Task: estimate the ML-r2SCAN+rVV10 with HSE06 band edges result for Fm-3m GeTe(110) on F-43m YNiSb(110).
Answer: band offset VBM(film) − VBM(substrate) 0.2 eV

Q: What does ML-r²SCAN give for Nb8Pt7W (R-3m)?
A: The estimated energy gap is 0.0 eV.

Q: What does ML-r²SCAN give for a neutral vacant gallium site in FeGa4Y (Cmcm) (Ga-rich conditions)?
A: The defect formation enthalpy ΔHf is 1.1 eV.

Task: estimate the ML-r²SCAN result for a (10-14)-oriented surface of Sb2SrTh (R-3m).
Answer: surface formation energy 0.5 J/m^2

Q: What does ML-r²SCAN give for amorphous Co79Bi16B3Ga2 (remark: a learned potential made the glass)?
A: The energy of formation ΔEf is 0.2 eV/atom.

Q: What does ML-r²SCAN give for Ba2CoNi4Ru4Sn (P1)?
A: The estimated energy gap is 0.0 eV.

Task: estimate the ML-HSE06 + SOC result for the In0.1875Al0.125Ga0.6875As/Al0.4375Ga0.5625As0.0625Sb0.9375 heterojunction, (110) orientation, at the in-plane lattice constant of In0.9375Ga0.0625P (remark: this method failed a lab check).
Answer: band offset VBM(first layer) − VBM(second layer) -0.7 eV

Q: What does ML-r2SCAN+rVV10 with HSE06 band edges give for a film of CaCN2(01-12) on Ge(110), coincidence cell 2?
A: The band offset VBM(film) − VBM(substrate) is -2.7 eV.

Task: estimate the ML model of a dielectric-dependent hybrid + SOC result for LaYO3/LaInO3 on KNbO3(001) (remark: this method failed a lab check).
Answer: band offset VBM(first layer) − VBM(second layer) -0.2 eV

Q: What does ML-r2SCAN+rVV10 with HSE06 band edges give for the ML GeS/Pt(111) interface (remark: this method failed a lab check)?
A: The n-type Schottky barrier height is 1.2 eV.

Q: What does ML-r²SCAN give for a (110)-oriented surface of BKLaO6Ta (Pna21)?
A: The surface formation energy is 0.8 J/m^2.

Q: What does ML-r²SCAN give for CoGe2Tb2 (C2/m)?
A: The bulk modulus B is 91 GPa.

Q: What does ML-r²SCAN give for a (120)-oriented surface of CaSe2Zn (Pmn21)?
A: The ionization energy is 5.3 eV.

Q: What does ML-r2SCAN+rVV10 give for the K2Pt(111)/Ag3AsS4(010) interface (remark: this method failed a lab check)?
A: The ideal work of separation is 0.6 J/m^2.

Q: What does ML-r2SCAN with HSE06 band edges give for a vacant oxygen site in C2F3Ni2O6Y (Pbcn) (remark: further charges may be stable)?
A: The (0/1-) level relative to the valence band maximum is 5.0 eV.

Task: estimate the ML-r2SCAN+rVV10 with HSE06 band edges result for a film of BeSiN2(010) on InGaO3(11-20).
Answer: band offset VBM(film) − VBM(substrate) 1.1 eV

Task: estimate the ML-r²SCAN result for CaPt3O4 (P3121).
Answer: ħω_p 2.0 eV

Q: What does ML-HSE06 + SOC give for the Sn0.0625Ge0.9375/ZnTe0.5625S0.4375 heterojunction, (001) orientation, at the in-plane lattice constant of GaAs (remark: this method failed a lab check)?
A: The band offset CBM(second layer) − CBM(first layer) is 0.5 eV.

Q: What does ML-r2SCAN with HSE06's shift give for non-crystalline Si0.88Hf0.12O0.412N1.059 (remark: a learned potential made the glass; this method failed a lab check)?
A: The estimated Tauc band gap is 4.0 eV.

Task: estimate the ML-r2SCAN+rVV10 with HSE06 band edges result for a film of Pb2ZrTiO6(110) [perovskite (100)] on Al5C3N(0001).
Answer: band offset VBM(film) − VBM(substrate) -1.6 eV

Task: estimate the ML-r²SCAN result for AlF6NaRb2 (P1).
Answer: CBM effective mass 0.5 mₑ

Task: estimate the ML-r2SCAN+rVV10 result for RbGaI4 (P21/c).
Answer: CBM effective mass 1.3 mₑ

Task: estimate the ML-r2SCAN+U result for HMoO4P (Pnma) (remark: without LO-TO splitting).
Answer: maximum zone-center phonon frequency (no LO-TO splitting) 3129 cm-1

Task: estimate the ML-r²SCAN result for the (101) surface of BaLa2MgS5 (I4/mcm) (from the bulk band edges).
Answer: ionization energy 5.6 eV

Task: estimate the ML-DD-RSH-CAM result for a calcium-for-copper substitution in CuKS (Pnma) (remark: further charges may be stable).
Answer: (0/1-) level relative to the valence band maximum 4.2 eV

Q: What does ML-HSE give for a vacant selenium site in S6Se2VW3 (R3m) (remark: further charges may be stable)?
A: The (0/1-) level relative to the valence band maximum is 0.7 eV.

Task: estimate the ML model of a learned potential result for non-crystalline 74.2MgO-21.4Al2O3-4.4La2O3 (mol%).
Answer: dens. 3.3 g/cc

Q: What does ML-r²SCAN give for CdScGaS4 (Pnma) (remark: without LO-TO splitting)?
A: The maximum zone-center phonon frequency (no LO-TO splitting) is 397 cm-1.

Q: What does ML-r2SCAN+rVV10 give for La6Te2PS3 (C2/m)?
A: The ħω_p is 2.8 eV.

Q: What does ML-r²SCAN give for a dilute Si dopant in face-centered cubic Au?
A: The solution energy relative to the elemental solute is 1.0 eV.

Q: What does ML-r²SCAN give for AlRbS4Si (R3) (remark: without LO-TO splitting)?
A: The maximum zone-center phonon frequency (no LO-TO splitting) is 587 cm-1.

Task: estimate the ML-r²SCAN result for NSiZr6 (P-31c).
Answer: ħω_p 2.0 eV